Estimates, from a fitted model

Table. ML-estimated thermal conductivity k [W/m·K].
BeTa2O6 (C2) is 5.1
MgSi2Tb2 is 14.3
BaPr2Si2 is 2.19
CsEu2Br5 is 0.72
GaP0.48N0.52 is 27.8
Rb3Bi2F9 is 0.75
AgPSeO (P4/nmm) is 0.82
Sr3GaSb2.94N0.06 is 1.02
ZnSnP1.1As0.9 is 3.55
Ca5Ga2Sn6 is 11.8
BaTe4Sb2 (Pnma) is 0.60
Na4CdCl6 is 1.12
Al0.98Ga0.02P is 39.7
Ho2TeP2 is 3.11
Zr0.86Y0.14O1.926 is 2.25
Ba4YB3O10 is 1.62